Machine-learning estimates for known or invented materials

- amorphous Si0.17B0.66N0.08H0.09 (2.647 g/cm3): ML-r²SCAN+rVV10 (remark: a learned potential made the glass) Young's modulus 287 GPa
- amorphous Zn61H20Fe19 (2.243 g/cm3): ML-r²SCAN+rVV10 (remark: a learned potential made the glass) Young's modulus 103 GPa
- amorphous Fe86As14: ML-DFT-r2SCAN (remark: a learned potential made the glass; the modulus is about 15% above a fully relaxed glass's) Young's modulus 127 GPa
- amorphous Ti82W18: ML-DFT-r2SCAN (remark: a learned potential made the glass; the modulus is about 15% above a fully relaxed glass's) Young's modulus 96 GPa